Values estimated by a neural network for real and hypothetical materials (not simulated directly):

A neutral O vacancy in Zr2CO3 [I4/mmm] (O-rich) was studied in ML-DFT (r2SCAN), where its formation energy equals 5.33 eV.